Estimates for ideal, clean interfaces

{"compound": "hexagonal Sc5Ge3 (10-11) grown on rhombohedral KYS2 (10-14)", "method": "ML-predicted r2SCAN+rVV10", "remark": "this method failed a lab check: work of separation", "ideal work of separation [J m-2]": 1.1}
{"compound": "O-terminated PdCoO2 (0001) with a La (111) overlayer", "method": "ML-predicted r2SCAN+rVV10", "remark": "this method has passed no lab check, and failed one on pairs that react", "ideal work of separation [J m-2]": 5.2}
{"compound": "tetragonal AgYTe2 (101) grown on α-GaGeTe (0001)", "method": "ML-predicted r2SCAN+rVV10", "ideal work of separation [J m-2]": 0.2}
{"compound": "cubic NaF (100) grown on cubic PrN (100)", "method": "ML-predicted r2SCAN+rVV10", "ideal work of separation [J m-2]": 0.4}
{"compound": "FeB-type ZrGe (110) grown on cubic SrO (100)", "method": "ML-predicted r2SCAN+rVV10", "remark": "this method failed a lab check: work of separation", "ideal work of separation [J m-2]": 1}
{"compound": "I4/mmm TiGa3(112) on I41/amd SrCu2O2(100)", "method": "ML-predicted r2SCAN+rVV10", "remark": "this method failed a lab check: work of separation", "ideal work of separation [J m-2]": 1.8}
{"compound": "P63/mcm Zr5Ge3(0001) on F-43m GaAs(111)A", "method": "ML-predicted r2SCAN+rVV10", "remark": "this method failed a lab check: work of separation", "ideal work of separation [J m-2]": 2.5}
{"compound": "L12 VIr3 (100) grown on tetragonal Tb2O2Te (102)", "method": "ML-predicted r2SCAN+rVV10", "remark": "this method failed a lab check: work of separation", "ideal work of separation [J m-2]": 2.2}
{"compound": "WC-type ZrTe (10-11) grown on tetragonal Nb3Si2 (100)", "method": "ML-predicted r2SCAN+rVV10", "ideal work of separation [J m-2]": 2.9}
{"compound": "hexagonal YB2 (11-20) grown on hexagonal Hf2S (0001)", "method": "ML-predicted r2SCAN+rVV10", "ideal work of separation [J m-2]": 3.3}
{"compound": "monoclinic ZrTe3 (001) grown on α-Pt2Si (100)", "method": "ML-predicted r2SCAN+rVV10", "ideal work of separation [J m-2]": 1.4}
{"compound": "VN (110) with an AgMg (110) overlayer", "method": "ML-predicted r2SCAN+rVV10", "remark": "this method has passed no lab check, and failed one on pairs that react", "ideal work of separation [J m-2]": 2.3}
{"compound": "hexagonal NiAs (10-10) grown on tetragonal AgGaSe2 (101)", "method": "ML-predicted r2SCAN+rVV10", "remark": "this method failed a lab check: work of separation", "ideal work of separation [J m-2]": 0.6}
{"compound": "cubic MgAu (110) grown on CsCl-type ThTe (100)", "method": "ML-predicted r2SCAN+rVV10", "ideal work of separation [J m-2]": 2.5}
{"compound": "cubic Fe (111) grown on hexagonal Pt2B (0001)", "method": "ML-predicted r2SCAN+rVV10", "ideal work of separation [J m-2]": 3.6}
{"compound": "rhombohedral Bi2Te3 (0001) grown on chalcopyrite AgGaTe2 (101)", "method": "ML-predicted r2SCAN+rVV10", "ideal work of separation [J m-2]": 0.2}
{"compound": "Pm-3m BaNbO3(100) on P63/mmc MoSe2(0001)", "method": "ML-predicted r2SCAN+rVV10", "remark": "this method failed a lab check: work of separation", "ideal work of separation [J m-2]": 1.1}
{"compound": "MgF2 (100) with a RuAl (110) overlayer", "method": "ML-predicted r2SCAN+rVV10", "remark": "this method failed a lab check: a work of adhesion's change between two substrates", "ideal work of separation [J m-2]": 0.4}
{"compound": "orthorhombic CsCuO (110) grown on 1:2 ordered perovskite Ba3MgNb2O9 (0001)", "method": "ML-predicted r2SCAN+rVV10", "ideal work of separation [J m-2]": 1.1}
{"compound": "hexagonal SrIn2P2 (0001) grown on fluorite ThO2 (111)", "method": "ML-predicted r2SCAN+rVV10", "ideal work of separation [J m-2]": 0.8}
{"compound": "MAX-phase Ti2GaN (0001) grown on orthorhombic Zr3AlN (001)", "method": "ML-predicted r2SCAN+rVV10", "ideal work of separation [J m-2]": 3.7}
{"compound": "fcc Al (111) grown on cubic OsSi (100)", "method": "ML-predicted r2SCAN+rVV10", "remark": "this method failed a lab check: work of separation", "ideal work of separation [J m-2]": 3.7}
{"compound": "R-3m PtCoO2(0001) on P4/nmm TmOI(001)", "method": "ML-predicted r2SCAN+rVV10", "remark": "this method failed a lab check: work of separation", "ideal work of separation [J m-2]": 1.4}
{"compound": "Fm-3m Ir(100) on I4/mcm Zr2Ni(110)", "method": "ML-predicted r2SCAN+rVV10", "ideal work of separation [J m-2]": 6}